ML-r2SCAN meta-GGA gives hexagonal MgNiPdRe [P63mc] a CIE 1976 lightness of 81.0.